Rough figures, taken from calculations and perturbed at random.

[approximate DFT (r2SCAN)] The acceptor level (0/−1) above Ev for the vacancy–magnesium complex (V(Ga)–Mg(Ga)) in α-GaN (remark: the host may rearrange around Mg_Ga–v_Ga(0); Mg_Ga–v_Ga can rearrange into a lower defect) is 0.5 eV.
Modelling the junction between CdS and Zn0.5625Cd0.4375Se0.9375Te0.0625, pseudomorphic on InP(001) with approximate HSE06 + SOC, one finds that the conduction band offset (Zn0.5625Cd0.4375Se0.9375Te0.0625 relative to CdS) is about 0.10 eV.
Q: What is the approximate DFT (r2SCAN) metastable donor level (+1/0) above Ev for B on Be's site in wurtzite BeO (P63mc)? A: about 6.59 eV.
When the orthorhombic YF3(010)/tetragonal Ba2ZnN2(001) heterojunction is treated with approximate r2SCAN+rVV10 with HSE06 band edges, the conduction band offset (YF3 relative to Ba2ZnN2) is about 0.39 eV.
At the approximate DFT (r2SCAN) level, the strongest segregation energy for Te in Co at 800 K is -1.4 eV.
For the junction between CdxMg1−xS (x = 0.875) and Hg0.4375Zn0.125Mg0.4375S0.75Te0.25, pseudomorphic on InP(001), the conduction band offset (Hg0.4375Zn0.125Mg0.4375S0.75Te0.25 relative to Cd0.875Mg0.125S) expected from approximate HSE06 + SOC is about -0.39 eV.
According to approximate hybrid DFT (HSE06), the interfacial segregation energy relative to bulk In0.5Al0.5P for Sn in place of Al, Ga or In at the interface of In0.5Al0.5P on In0.5Ga0.5P(001) (1.55×10¹⁴ per cm²) equals 0.01 eV.
If approximate hybrid DFT (HSE06) is used for a vacancy of O next to interstitial H in β-Ga2O3 (C2/m) (remark: the atom fills the vacancy), the resulting binding energy of the complex (energy cost of separating the pair) for neutral pair from neutral constituents is about 0.06 eV.
With approximate DFT (r2SCAN), the interfacial segregation energy relative to bulk In0.5Ga0.5As for O in place of As or P at the interface of In0.5Ga0.5As on InP(001) (0.72×10¹⁴ per cm²) is -0.24 eV.
For the RhTe2/1L-BiOI junction, the unrelaxed work of separation W_sep expected from approximate r2SCAN+rVV10 is 0.15 J m⁻².
With exchange and correlation described by approximate r2SCAN (VASP, relaxed), the electron barrier height shift for sample 7 of the contact of amorphous Ti0.50(Si,Ge)0.50 on Si0.5Ge0.5 with Ge replaced by As at plane 1, site 2 (2 Ge and 2 Si neighbours) is about -0.46 eV.
The entry for the AuTa/a-SiO2 interface (remark: a learned potential made the glass; doubtful) records the approximate r2SCAN with HSE06 band edges ΦBp as about 5.2 eV.
This section concerns N on O's site next to interstitial H in cubic Y2O3 (Ia-3), whose metastable acceptor level (0/−1) below Ec in approximate hybrid DFT (HSE06) is about 0.32 eV.
In the approximate r2SCAN+rVV10 with HSE06 band edges description of the rhombohedral RbErO2(10-14)/cubic Lu2O3(110) heterojunction (remark: 4f levels left out), the valence band offset (RbErO2 relative to Lu2O3) is 0.68 eV.
The value we adopt for the approximate hybrid DFT (HSE06) binding energy of the complex (energy cost of separating the pair) for F(O) (q = -1) + H(i) (q = +1) -> (F(O)-H(i)) (q = 0) of F on O's site next to interstitial H in alpha-quartz GeO2 (P3121) is about 1.5 eV.
